Within ML-DFT-r2SCAN, Cu10Al6Ta4La2Ca3 [I4/mmm] is found to have a reflectance at 550 nm of 54 %.

Sn2Tb3ZnSc3 [P-62m] was studied in ML-DFT-r2SCAN, where its reflectance at 550 nm equals 47 %.

CaAu2Mg [Fmmm] was studied in ML-DFT-r2SCAN, where its reflectance at 550 nm equals 72 %.

Ir6RhSc2 [C2/m] was studied in ML-DFT-r2SCAN, where its reflectance at 550 nm equals 65 %.

Within ML-DFT-r2SCAN, PdInSr2Ba [P4/mmm] is found to have a reflectance at 550 nm of 49 %.

Within ML-DFT-r2SCAN, Co2NiScB [P4/mmm] is found to have a reflectance at 550 nm of 52 %.

Within ML-DFT-r2SCAN, Pd10Cu4La5Sr5 [I-4m2] is found to have a reflectance at 550 nm of 45 %.

Within ML-DFT-r2SCAN, Ni5IrCa6 [Cmmm] is found to have a reflectance at 550 nm of 56 %.